Machine-learning estimates, not calculations

At the surrogate HSE06 level, Cd occupying one Hf site directly beside the La_Hf substitutional defect in monoclinic HfO2 shows a binding energy for all-neutral constituents of 1.1 eV.